RhSbO4(100) surface (space group I4_1md) by ML-r²SCAN -> surface energy γ 1.40 J m-2
Nb6VAu(110) surface (space group Cmmm) by ML-r²SCAN -> surface energy γ 2.39 J m-2
BiCeNTe2(001) surface (space group P4/nmm) by ML-r²SCAN -> surface energy γ 0.10 J m-2
Cr2VBO6(100) surface (space group P2_1/c) by ML-r2SCAN+rVV10 -> surface energy γ 1.92 J m-2
SrLa4ON4 (space group I4/m), (120) surface by ML-r2SCAN+rVV10 -> surface energy γ 0.89 J m-2
TaNb5WBi(111) surface (space group Pmm2) by ML-r²SCAN -> surface energy γ 2.26 J m-2
Zr3BC2(10-10) surface (space group P6_3/mmc) by ML-r²SCAN -> surface energy γ 1.98 J m-2
La2Au5Rh5 (space group Pmmm), (111) surface by ML-r²SCAN -> surface energy γ 1.46 J m-2
SnTi2O6(021) surface (space group P-1) by ML-r2SCAN+U -> surface energy γ 0.98 J m-2
Sc5TaC4 (space group C2/m), (201) surface by ML-r²SCAN -> surface energy γ 1.74 J m-2
GdGaO3(013) surface (space group Immm) by ML-r²SCAN -> surface energy γ 1.24 J m-2
FeCo3Pt2(010) surface (space group P2/c) by ML-GGA-PBEsol -> surface energy γ 2.20 J m-2